Estimated by a model fitted to DFT

formula	symmetry	case	method	remark	result
α-stannous oxide	-	lithium-aluminum pair (Li_Sn–Al_Sn)	ML-predicted HSE06	shallow levels aren't counted	(0/2-) thermodynamic transition level above the valence band edge 0.54 eV
beta-Ga2O3	C2/m	Ca on Ga's site next to interstitial vanadium (V, which isn't a vacancy)	ML-HSE06	shallow levels aren't counted	(2+/+) thermodynamic transition level above the valence band edge 2.36 eV
GaAs	-	substitutional bromine impurity at the arsenic site paired with a beryllium interstitial	estimated HSE06	shallow levels aren't counted	(4+/2+) thermodynamic transition level above the valence band edge 0.07 eV
monoclinic HfO2	P21/c	interstitial Cu next to interstitial Cu	surrogate HSE06	shallow levels aren't counted	(0/2-) thermodynamic transition level above the valence band edge 5.13 eV
zinc-blende GaSb	F-43m	Be on Ga's site next to Hf on Ga's site	ML-HSE06	-	E_bind (positive = bound) for neutral defects 1.02 eV
zincblende Si0.5Ge0.5	-	hydrogen-tin pair (H_i–Sn_Si), chemically ordered alloy	surrogate HSE06	-	E_bind (positive = bound) for Sn_Si^{0} + H_i^{-} ⇌ (Sn_Si–H_i)^{-} 0.12 eV
beta-silicon nitride	-	hydrogen-manganese pair (H_i–Mn_Si)	ML-estimated HSE06	-	E_bind (positive = bound) for Mn_Si^{+} + H_i^{+} ⇌ (Mn_Si–H_i)^{2+} -0.6 eV
rutile stannic oxide	P42/mnm, no. 136	sodium-sulfur pair (Na_i–S_O)	ML-predicted HSE06	shallow levels aren't counted	(7+/5+) thermodynamic transition level above the valence band edge 0.32 eV
silicon-I	-	silicon-nitrogen pair (Si_i–N_i)	ML-estimated HSE06	-	E_bind (positive = bound) for N_i^{-} + Si_i^{0} ⇌ (N_i–Si_i)^{-} 2.8 eV
magnesia	Fm-3m, no. 225	nickel-germanium pair (Ni_i–Ge_Mg)	ML-HSE06	shallow levels aren't counted	(3+/2+) thermodynamic transition level above the valence band edge 2.79 eV
silicon carbide	F-43m, no. 216	S_i migration, 3C, 2- charge state	estimated r²SCAN	-	migration barrier 1.89 eV
zincite (zinc(II) oxide)	-	beryllium-silver pair (Be_Zn–Ag_Zn)	ML-estimated HSE06	shallow levels aren't counted	(0/-) thermodynamic transition level above the valence band edge 1.26 eV